Estimates for ideal, clean interfaces

At the surrogate r2SCAN+rVV10 level, Pm-3m LaSn3(110) on Fd-3m ZnGa2O4(110) (remark: this method failed a lab check: work of separation) shows a separation work of 1.5 J m⁻². According to surrogate r2SCAN+rVV10, SnO2 (110) with a BaCl2 (100) overlayer has a separation work of 0.85 J m⁻². According to surrogate r2SCAN+rVV10, R-3m RbTmS2(10-14) on P-31m BaSb2O6(11-20) has a separation work of 0.87 J m⁻². According to surrogate r2SCAN+rVV10, Zr (0001) with a Pt2Si (100) overlayer has a separation work of 4.27 J m⁻². According to surrogate r2SCAN+rVV10, I4/mmm Bi2O2Se(103) on I4/mmm Dy2O2Te(103) has a separation work of 1.32 J m⁻². At the surrogate r2SCAN+rVV10 level, HgCdO2 (11-1) with a tetragonal YSi2 (103) overlayer (remark: this method failed a lab check: work of separation) shows a separation work of 2.01 J m⁻². According to surrogate r2SCAN+rVV10, Pm-3n V3Sb(100) on P41212 Ti5Si4(101) has a separation work of 3.89 J m⁻². According to surrogate r2SCAN+rVV10, hexagonal MoS2 (0001) with a TiSb2 (101) overlayer (remark: this method failed a lab check: work of separation) has a separation work of 0.45 J m⁻². According to surrogate r2SCAN+rVV10, Fm-3m Pb(111) on P63mc AlN(0001)B (remark: this method failed a lab check: work of separation) has a separation work of 1.37 J m⁻². At the surrogate r2SCAN+rVV10 level, Ca (001)/RuB2 (210) (remark: this method has passed no lab check, and failed one on pairs that react) shows an ideal work of separation (W_sep) of 2.48 J m⁻². At the surrogate r2SCAN+rVV10 level, Pnma PbCl2(100) on P42/mnm SnO2(100) shows a separation work of 0.69 J m⁻². At the surrogate r2SCAN+rVV10 level, I-42d CuGaSe2(110) on F-43m GaP(110) shows a separation work of 1.56 J m⁻². According to surrogate r2SCAN+rVV10, Fd-3m ZrMo2(111) on P-3m1 Ta2C(0001) has a separation work of 6.31 J m⁻². At the surrogate r2SCAN+rVV10 level, SnO2 (100) with a NbGe2 (10-11) overlayer (remark: this method failed a lab check: work of separation) shows a separation work of 1.68 J m⁻². At the surrogate r2SCAN+rVV10 level, P-421c Pd4S(100) on P4/mmm MnPt(110) shows a separation work of 3.48 J m⁻². At the surrogate r2SCAN+rVV10 level, CuInSe2 (103) with a Nb (110) overlayer (remark: this method failed a lab check: work of separation) shows a separation work of 2.76 J m⁻².